Machine-learning estimates, not calculations

| Crystal | Theory | Remark | Work of separation [J/m^2] |
|---|---|---|---|
| rhombohedral Ti2O3(11-20)/orthorhombic Na2PtO2(011) junction | estimated r2SCAN+rVV10 | this method failed a lab check: work of separation | 0.54 |
| TiSi(210) (FeB type)–TiAl(101) interface | estimated r2SCAN+rVV10 | this method has passed no lab check, and failed one on pairs that react | 3.04 |
| Si-ended Mo3Si(110) (A15 type)–Zr(0001) interface | estimated r2SCAN+rVV10 | this method has passed no lab check, and failed one on pairs that react | 4.11 |
| rhombohedral Al2O3(01-12)/rhombohedral Ga2O3(01-12) junction | estimated r2SCAN+rVV10 | - | 3.77 |
| tetragonal W2B(001)/K2NiF4-type Ba2ZrS4(001) junction | estimated r2SCAN+rVV10 | this method failed a lab check: work of separation | 1.86 |
| CaMoO4(001) (scheelite type)–Ag(111) interface | estimated r2SCAN+rVV10 | this method failed a lab check: a work of adhesion's change between two substrates | 0.5 |
| Fm-3m Pb(100) on Pnma YAlO3(100) | estimated r2SCAN+rVV10 | this method failed a lab check: work of separation | 0.62 |
| tetragonal CuInS2(110)/monoclinic PbTi3O7(100) junction | estimated r2SCAN+rVV10 | - | 0.94 |
| tetragonal TiGa3(001)/matlockite-type BaHCl(001) junction | estimated r2SCAN+rVV10 | this method failed a lab check: work of separation | 0.52 |
| tetragonal SrTiN2(001)/B1 CdO(100) junction | estimated r2SCAN+rVV10 | - | 1.09 |
| tetragonal Zr5Te4(110)/body-centered cubic W(100) junction | estimated r2SCAN+rVV10 | - | 2.64 |
| orthorhombic Sr2Nb2O7(010)/cubic ZnGa2O4(100) junction | estimated r2SCAN+rVV10 | - | 0.85 |
| tetragonal TaMoN(001)/cubic LiBr(100) junction | estimated r2SCAN+rVV10 | this method failed a lab check: work of separation | 0.53 |
| monoclinic MnPS3(001)/tetragonal AuI(001) junction | estimated r2SCAN+rVV10 | - | 0.22 |
| Fm-3m GeTe(100) on C2221 BaNb2O6(010) | estimated r2SCAN+rVV10 | - | 0.48 |
| cubic CoSi2(110)/rhombohedral NaLuS2(10-14) junction | estimated r2SCAN+rVV10 | this method failed a lab check: work of separation | 0.94 |
| monoclinic Co2Al9(101)/orthorhombic YSi(001) junction | estimated r2SCAN+rVV10 | - | 2.43 |
| VB(111) (CrB type)–Rh(001) interface | estimated r2SCAN+rVV10 | this method has passed no lab check, and failed one on pairs that react | 5.86 |
| I4/mmm ZrAl3(101) on Fm-3m InTe(110) | estimated r2SCAN+rVV10 | - | 1.59 |
| tetragonal Sn(100)/cubic Rb2Se(111) junction | estimated r2SCAN+rVV10 | this method failed a lab check: work of separation | 0.25 |
| B3 AlSb(110)/rhombohedral KPrO2(10-14) junction | estimated r2SCAN+rVV10 | - | 0.57 |
| AlPO4(10−12) (berlinite type)–CuAu(101) interface | estimated r2SCAN+rVV10 | this method failed a lab check: a work of adhesion's change between two substrates | 0.58 |
| L12 ThRh3(110)/cubic GaAs(100) junction | estimated r2SCAN+rVV10 | this method failed a lab check: work of separation | 3.33 |
| I41/amd ScVO4(101) on P-3m1 MgBr2(0001) | estimated r2SCAN+rVV10 | - | 0.29 |